Rough figures, taken from calculations and perturbed at random

| formula | case | method | E_C − ε(0/-2) [eV] |
|---|---|---|---|
| α-Al2O3 | O_i interstitial | approximate HSE06 | 3.82 |